# Surrogate-model predictions for known or invented materials (not simulated directly)

crystal, symmetry, method, electronic dipole polarizability [Å³ per formula unit]
NaUICl4, C2/m, ML-r2SCAN+U+rVV10 and PBEsol+U, 23.8
orthorhombic Cs4Mg3F10, Cmce, ML-DFT-HSE06, 19.8
orthorhombic Bi2Nb4O13, Cmc21, ML-DFT-HSE06, 38.4
rhombohedral BaLa2TiO6, R-3, ML-DFT-r2SCAN, 19.3
orthorhombic Cs4Zn3F10, Cmce, ML-DFT-r2SCAN, 22.7
monoclinic Fe2TeSe2S, Cc, ML-r2SCAN and r2SCAN+rVV10, 22.8
monoclinic Gd2MnCuO6, P21/c, ML-DFT-HSE06, 16.2
rhombohedral LaBiS3, R3c, ML-DFT-r2SCAN, 23.9
K4YNp3O12, Im-3m, ML-DFT-HSE06, 35.9
Ra3CrO5, I4/mcm, ML-DFT-HSE06, 19.1
orthorhombic Ba2Ta2O7, Cmc21, ML-DFT-HSE06, 19.7
Y2O2Se, I4/mmm, ML-DFT-HSE06, 12.0
orthorhombic Ga2AlAs3, P2221, ML-r2SCAN and r2SCAN+rVV10, 25.3
K2HgF5, C2/c, ML-DFT-HSE06, 10.8
triclinic Fr3Mg3Ga2Sb4N, P1, ML-DFT-r2SCAN, 61.4
monoclinic MoPt3O9, C2/c, ML-DFT-HSE06, 27.6
monoclinic KMnSiS3, Cm, ML-DFT-HSE06, 19.3
hexagonal La3(TeO6)(AlO3), P63, ML-DFT-r2SCAN, 23.5
Sb4MnO8, P-1, ML-DFT-HSE06, 26.3
Sr3Bi4O9, R3, ML-DFT-r2SCAN, 40.1
triclinic Zn2GaNi5As2O14, P-1, ML-r2SCAN+U and HSE06, 31.4
monoclinic La2NiTiO6, P21/c, ML-r2SCAN+U and HSE06, 16.6
monoclinic Sr5PdNb36O96, Pm, ML-DFT-r2SCAN, 60.7
orthorhombic Mg2SeS, Pnn2, ML-DFT-HSE06, 11.8
orthorhombic Ra3Mg5Cr2O12, Cmcm, ML-r2SCAN+U, 32.8
orthorhombic MgTi2O5, Cmcm, ML-DFT-HSE06, 11.3
Ag2TeSe2S, P21/m, ML-r2SCAN and r2SCAN+rVV10, 27.1
CaZrWO6, P-31c, ML-DFT-HSE06, 14.4
monoclinic SrTh(PO4)2, C2/c, ML-DFT-r2SCAN, 15.7
orthorhombic BaNd2O4, Pmma, ML-DFT-r2SCAN, 15.5
tetragonal Ga2NP, I-42d, ML-DFT-HSE06, 9.5
monoclinic K2Ag2GeS4, P2/c, ML-DFT-HSE06, 28.3